Machine-learning estimates, not calculations

With ML-predicted r²SCAN+rVV10, we obtain for MgGeP$_2$(001) grown on Bi$_2$OS$_2$(001) a work of interfacial separation of 0.59 J/m^2.

With ML-predicted r²SCAN+rVV10, we obtain for Pm-3n W(110) on P3221 SiO2(01-11) (remark: this method failed a lab check: work of separation) a work of interfacial separation of 2.43 J/m^2.

Calculations on Au(110) grown on RuP$_2$(010) with ML-predicted r²SCAN+rVV10 (remark: this method failed a lab check: work of separation) yield a work of interfacial separation of 2.15 J/m^2.

With ML-predicted r²SCAN+rVV10, we obtain for ZrTe$_2$(0001) grown on TbPO$_4$(100) (remark: this method failed a lab check: work of separation) a work of interfacial separation of 0.27 J/m^2.

Calculations on Fm-3m BaF2(111) on F-43m BN(111)A with ML-predicted r²SCAN+rVV10 yield a work of interfacial separation of 0.94 J/m^2.

Calculations on Tc(0001) grown on PtSi(101) with ML-predicted r²SCAN+rVV10 yield a work of interfacial separation of 3.78 J/m^2.

With ML-predicted r²SCAN+rVV10, we obtain for Im-3m K(100) on P6/mmm YB2(11-20) a work of interfacial separation of 0.77 J/m^2.

Calculations on ZrTe(10$\bar{1}$0) grown on GaAs(110) with ML-predicted r²SCAN+rVV10 (remark: this method failed a lab check: work of separation) yield a work of interfacial separation of 0.47 J/m^2.

With ML-predicted r²SCAN+rVV10, we obtain for Pnma LaAsTe(001) on P4/nmm PrOCl(001) a work of interfacial separation of 0.6 J/m^2.

Calculations on Ca(001) on WSi-ended W5Si3(110) (W5Si3 structure) with ML-predicted r²SCAN+rVV10 (remark: this method has passed no lab check, and failed one on pairs that react) yield a work of separation (WoS) of 2.5 J/m^2.

With ML-predicted r²SCAN+rVV10, we obtain for HfH$_2$(112) grown on PbZrO$_3$(100) (remark: this method failed a lab check: work of separation) a work of interfacial separation of 1.25 J/m^2.

With ML-predicted r²SCAN+rVV10, we obtain for Co$_2$B(101) grown on LaGa$_2$(10$\bar{1}$2) a work of interfacial separation of 2.77 J/m^2.

Calculations on Cmcm BaPdS2(110) on R3m Sb2TeSe2(0001) with ML-predicted r²SCAN+rVV10 yield a work of interfacial separation of 0.35 J/m^2.

Calculations on AlTi$_4$N$_3$(0001) grown on Cr(110) with ML-predicted r²SCAN+rVV10 yield a work of interfacial separation of 4.52 J/m^2.

With ML-predicted r²SCAN+rVV10, we obtain for Ta$_6$S(100) grown on InTaO$_4$(110) (remark: this method failed a lab check: work of separation) a work of interfacial separation of 2.32 J/m^2.

With ML-predicted r²SCAN+rVV10, we obtain for Pnnm Pd2B(101) on P63/mmc Ti(10-11) a work of interfacial separation of 4.42 J/m^2.

Calculations on tetragonal MoO$_2$(001) grown on ScAlN$_2$(010) [wurtzite (10-10)] with ML-predicted r²SCAN+rVV10 (remark: this method failed a lab check: work of separation) yield a work of interfacial separation of 2.81 J/m^2.

With ML-predicted r²SCAN+rVV10, we obtain for Fd-3m LaNi2(111) on Fd-3m C(111) (remark: this method failed a lab check: work of separation) a work of interfacial separation of 4.08 J/m^2.

With ML-predicted r²SCAN+rVV10, we obtain for AlN(10$\bar{1}$0) grown on Cs$_2$HgO$_2$(110) a work of interfacial separation of 1.39 J/m^2.

With ML-predicted r²SCAN+rVV10, we obtain for Fd-3m MgIn2S4(100) on Pm-3m K3AuO(100) a work of interfacial separation of 0.77 J/m^2.

Calculations on Pnma Ni2Ge(001) on Fm-3m ZrB12(110) with ML-predicted r²SCAN+rVV10 yield a work of interfacial separation of 4.33 J/m^2.

With ML-predicted r²SCAN+rVV10, we obtain for Im-3m Fe(110) on F-43m BN(100) (remark: this method failed a lab check: work of separation) a work of interfacial separation of 3.45 J/m^2.

Calculations on Ta$_2$N(10$\bar{1}$0) grown on Zn(0001) with ML-predicted r²SCAN+rVV10 yield a work of interfacial separation of 2.68 J/m^2.

With ML-predicted r²SCAN+rVV10, we obtain for BaF$_2$(111) (fluorite type) with a Ca(111) overlayer (remark: this method failed a lab check: a work of adhesion's change between two substrates) a work of separation (WoS) of 0.5 J/m^2.